Machine-learning estimates, not calculations

3C-SiC, vacancy-mediated I_Si (V_Si partner) with charge +1 by ML-predicted HSE06 => migration barrier 6.26 eV
ZnS, Zr interstitial with charge +4, zinc-blende by surrogate r2SCAN => energy barrier for diffusion (excluding formation) 1.88 eV
CuAu-type InGaAs2, Nb on In's site next to interstitial Co, an ordered alloy by estimated HSE06 => binding energy (positive if they attract) (between neutral defects) 0.3 eV
fluorite CaF2, Ni_int [+1] by surrogate r2SCAN => hopping barrier for long-range diffusion 1.6 eV
bixbyite Y2O3, Zn at a site normally held by Y adjacent to Na on the Y sublattice by ML-HSE06 => reaction energy gain for Na_Y(0) + Zn_Y(0) → Na_Y–Zn_Y(0) 1.21 eV
cubic diamond (C), B on C's site next to In on C's site by ML-estimated HSE06 (remark: shallow levels aren't counted) => 0/-1 thermodynamic level below the CBM 2.79 eV
wurtzite GaN in P63mc, nearest-neighbour configuration of Sr at a site normally held by Ga and a single Be atom replacing Ga by surrogate HSE06 (remark: shallow levels aren't counted) => 0/-1 level below the conduction band minimum 2.34 eV
monoclinic HfO2, nearest-neighbour pair of a single O interstitial and In at a site normally held by Hf by estimated HSE06 => binding energy of the +1 complex 0.93 eV
alpha-Al2O3, substitutional P on the Al site and Zr at a site normally held by Al on neighbouring sites by surrogate HSE06 (remark: shallow levels aren't counted) => thermodynamic +3/+1 level above the valence band 3.95 eV
wurtzite AlN in P63mc, Mn on Al's site next to O on N's site by ML-HSE06 (remark: shallow levels aren't counted) => E(+1/0) − E_VBM 1.54 eV
α-quartz SiO2 in P3221, interstitial Cu and the Ge-on-Si substitution on neighbouring sites by ML-predicted HSE06 (remark: shallow levels aren't counted) => +1/-1 level below the conduction band minimum 2.76 eV
monoclinic ZrO2 in P21/c, single Hf atom replacing Zr and a single Cl atom replacing O on neighbouring sites by ML-estimated HSE06 => binding energy (Fermi level at the conduction band's bottom) 0.16 eV
CdTe in F-43m, Sn_Cd–V_Cd complex, q = 0, zinc-blende by ML-r2SCAN => migration barrier 1.45 eV
β-Ga2O3 in C2/m, Sr_Ga substitutional defect adjacent to Ba substituting for Ga by ML-HSE06 => complex binding energy, Ba_Ga(-1) + Sr_Ga(-1) → Ba_Ga–Sr_Ga(-2) -0.02 eV
WSe2 in P63/mmc, interstitial As, q = 0, bulk 2H by ML-estimated HSE06 => long-range migration barrier 0.74 eV
hafnon, HfSiO4, substitutional scandium on the silicon sublattice paired with a vacancy on the silicon site by ML-estimated HSE06 => binding energy of the neutral pair 1.17 eV
germanium, first-neighbour pair formed by an extra Be atom between lattice sites and B on the Ge sublattice by surrogate HSE06 => binding energy (positive if they attract) (B_Ge(-1) + Be_i(+2) → B_Ge–Be_i(+1)) 0.78 eV
zinc-blende GaSb, Ga-site Hf with an adjacent Ga vacancy carrying total charge -1 by surrogate r2SCAN => kinetic barrier to long-range diffusion 1.96 eV
bulk hexagonal BN, Sn occupying one B site immediately neighbouring La substituting for B by ML-estimated HSE06 => reaction energy gain for La_B(+1) + Sn_B(+1) → La_B–Sn_B(+2) 0.06 eV
MgO, +2 state of He_int, rock-salt by ML-predicted HSE06 => activation energy for migration 1.23 eV
wurtzite ZnO, first-neighbour pair formed by the Zr-on-Zn substitution and one Ga atom in place of a host Zn atom by ML-estimated HSE06 => pair binding energy (Ga_Zn(+1) + Zr_Zn(+2) → Ga_Zn–Zr_Zn(+3)) -0.87 eV
Cu2O in Pn-3m, Ru migration by the interstitial mechanism, cuprite, charge +2 by ML-predicted HSE06 => migration barrier 1.02 eV
tetragonal SrTiO3, Si in interstitial configuration in the +2 charge state by ML-predicted r2SCAN => migration barrier 1.26 eV
zinc-blende AlAs, one Na atom in place of a host Al atom in the first coordination shell of Mo substituting for Al by ML-predicted HSE06 => binding energy (positive if they attract) (Mo_Al(+1) + Na_Al(-1) → Mo_Al–Na_Al(0)) 1.05 eV